Estimated by a model fitted to DFT

wurtzite AlN (space group P63mc), Fe on Al's site next to Zr on Al's site | ML-HSE06 | association energy for neutral defects (positive = bound): 2.08 eV
diamond-cubic Ge, interstitial C neighboring interstitial vanadium | estimated HSE06 | association energy for neutral defects (positive = bound): 1.84 eV
monoclinic HfO2 (space group P21/c), Si on Hf's site next to interstitial Ni | estimated HSE06 | association energy for (Si_Hf–Ni_i)^{0} formed from Si_Hf^{0} + Ni_i^{0} (positive = bound): 1.39 eV
ceria (CeO2) (space group Fm-3m), W on Ce's site next to interstitial Cu | estimated HSE06 (remark: shallow levels aren't counted) | ε(+/0) − Ev: 3.09 eV
2H-WSe2, P-Zn pair (P_Se–Zn_W) | ML-estimated HSE06 (remark: shallow levels aren't counted) | ε(2-/3-) − Ev: 1.31 eV
α-quartz SiO2, interstitial Br (Br_i) diffusion, charge state -1 | surrogate r²SCAN | migration barrier: 0.24 eV
bixbyite In2O3 (space group No. 206), Mg-O pair (Mg_In–O_i) | surrogate HSE06 (remark: shallow levels aren't counted) | ε(0/-) − Ev: 1.71 eV
α-Al2O3 (space group R-3c), Zr on Al's site next to interstitial Cu | ML-estimated HSE06 (remark: shallow levels aren't counted) | ε(3+/2+) − Ev: 2.16 eV
3C-SiC, Hf–vacancy pair moving on the Si sublattice, charge state -2 | ML-r²SCAN | migration barrier: 3.78 eV
wurtzite BeO (space group No. 186), Hf-In pair (Hf_Be–In_Be) | ML-HSE06 | association energy for (Hf_Be–In_Be)^{-} formed from Hf_Be^{0} + In_Be^{-} (positive = bound): 1.75 eV
MgO (space group Fm-3m), Ge on Mg's site next to a vacancy of Mg | surrogate HSE06 | association energy for neutral defects (positive = bound): 8.7 eV
c-BN, W-H pair (W_B–H_i) | surrogate HSE06 (remark: shallow levels aren't counted) | ε(+/0) − Ev: 3.48 eV
monoclinic ZrO2 (space group P21/c), Ti on Zr's site next to Zn on Zr's site | surrogate HSE06 | association energy for (Ti_Zr–Zn_Zr)^{0} formed from Ti_Zr^{0} + Zn_Zr^{0} (positive = bound): 0.35 eV
zinc blende CdTe, F-Si pair (F_Te–Si_Cd) | surrogate HSE06 | association energy for (F_Te–Si_Cd)^{-} formed from F_Te^{-} + Si_Cd^{0} (positive = bound): 1.12 eV
tetragonal SrTiO3 (space group No. 140), Li-Mo pair (Li_Sr–Mo_Sr) | ML-estimated HSE06 (remark: shallow levels aren't counted) | ε(4+/3+) − Ev: 0.07 eV
β-Ga2O3 (space group No. 12), Cu-S pair (Cu_Ga–S_O) | estimated HSE06 (remark: shallow levels aren't counted) | Ec − ε(4+/2+): 2.6 eV